Calculated results with some random noise added

molybdenite (MoS2) (P63/mmc), Ti on the Mo sublattice paired with O at a site normally held by S at nearest-neighbour distance | approximate HSE06 | position of the 0/-1 level above the VBM -0.11 eV
α-quartz SiO2, O vacancy paired with the O vacancy | approximate HSE06 (remark: at or just beyond a band edge in HSE06) | transition level above valence band (-1/-2) 8.47 eV
monoclinic Ga2O3, Sn_Ga substitutional defect in the first coordination shell of substitutional Zn on the Ga site | approximate HSE06 | +2/+1 thermodynamic level (from VBM) 0.22 eV
fluorite CaF2, V_F-H_i complex | approximate HSE06 (remark: the atom fills the vacancy; at or just beyond a band edge in HSE06) | location of ε(0/-2) above the valence band edge 9.47 eV